Estimated by a model fitted to DFT

We ran surrogate r²SCAN+rVV10 on an orthorhombic TiSi(001)/cubic PbTe(110) junction (remark: this method failed a lab check: work of separation) and found that its work of separation is 1.21 J/m².
When a hexagonal Ru₇B₃(0001)/rhombohedral Bi₄Se₃(0001) junction is calculated with surrogate r²SCAN+rVV10, the work of separation is 2.63 J/m².